Estimates, from a fitted model

For each compound: ML-estimated longitudinal sound velocity [m/s]; ML-estimated enthalpy of formation [eV/atom]
Cd3Te2Se (Imm2, orthorhombic), 3383 -0.57
CoMg4, 5763 0.00
Cs4ReF11, 2429 -2.78
Bi1.8Au0.2Pt, 3074 -0.24
K2Sr2TlSb3, 2962 -0.72
Al2GeO5, 8387 -2.93
Cu0.24Ag0.76InTe2 (I-42d, tetragonal), 3262 -0.30
Al4Nb, 7606 -0.34
Zn3Cd2Sn2As6, 4041 -0.18
NdNi0.97Co0.03Sb, 4247 -0.94